These calculated values have been blurred a little, so none is exact.

In the case of Ge on (001)-oriented Si0.25Ge0.75 with As occupying Ge or Si lattice sites at the interface (at a coverage of 1.59 × 10¹⁴ atoms cm⁻²) (remark: the alloy is an ordered stand-in), the ΔE_seg (bulk Ge → interface) from approximate HSE06 is about 0.0 eV.
The table lists the approximate r2SCAN ΔE_seg (bulk Si → interface) for In_Ge or In_Si at the Ge/Si(111) interface (at a coverage of 1.95 × 10¹⁴ atoms cm⁻²) as about -0.47 eV.
What does approximate r2SCAN give for the impurity segregation energy (interface minus bulk Si0.5Ge0.5) of Ga replacing Ge or Si at the interface between Si0.5Ge0.5 and the Si(111) substrate (at a coverage of 0.65 × 10¹⁴ atoms cm⁻²) (remark: the alloy is an ordered stand-in)? about 0.1 eV.
Next is beryllium replacing germanium or silicon at the interface of Si0.5Ge0.5 grown on (001)-oriented germanium (at a coverage of 0.78 × 10¹⁴ atoms cm⁻²) (remark: the alloy is an ordered stand-in), where approximate r2SCAN puts the ΔE_seg (bulk Ge → interface) at about 0.0 eV.
Result for B replacing Ga or In at the interface of In0.5Ga0.5As grown on InP(001) (at a coverage of 1.43 × 10¹⁴ atoms cm⁻²), approximate r2SCAN level, impurity segregation energy (interface minus bulk In0.5Ga0.5As): -0.2 eV.
If you need the ΔE_seg (bulk Si → interface) for substitutional N on Ge or Si sites at the Si/Si0.75Ge0.25(001) heterointerface (at a coverage of 1.66 × 10¹⁴ atoms cm⁻²) (remark: another sort of site lies lower; the alloy is an ordered stand-in; a nearly equal site gives another shift), approximate HSE06 gives -0.1 eV.
In this work, the ΔE_seg (bulk Ge → interface) for Cu_i at the Ge/Si(110) heterointerface (at a coverage of 0.8 × 10¹⁴ atoms cm⁻²) (remark: another sort of site lies lower) at the approximate r2SCAN level is about -0.38 eV.
With approximate r2SCAN, the ΔE_seg (bulk Ge → interface) for Ge on (001)-oriented Si0.25Ge0.75 with As occupying Ge or Si lattice sites at the interface (at a coverage of 1.59 × 10¹⁴ atoms cm⁻²) (remark: the alloy is an ordered stand-in) is -0.1 eV.
The ΔE_seg (bulk Ge → interface) for indium occupying the germanium site at the interface of GaAs grown on (001)-oriented germanium (at a coverage of 1.55 × 10¹⁴ atoms cm⁻²), according to approximate r2SCAN, is -0.79 eV.
For a system consisting of Sn substituting for Al, Ga or In at the In0.5Al0.5As/In0.5Ga0.5As(001) interface (at a coverage of 1.44 × 10¹⁴ atoms cm⁻²), the approximate r2SCAN impurity segregation energy (interface minus bulk In0.5Al0.5As) is about -0.11 eV.
In the approximate HSE06 description of Na as an interstitial at the interface of Ge on Si0.25Ge0.75(001) (1.59×10¹⁴ per cm²) (remark: the alloy is an ordered stand-in), the impurity segregation energy (interface minus bulk Si0.25Ge0.75) is -0.07 eV.
Here the ΔE_seg (bulk Ge → interface) for Cl as an interstitial at the interface of GaAs on Ge(110) (1.46×10¹⁴ per cm²) is given by approximate HSE06 as -0.38 eV.
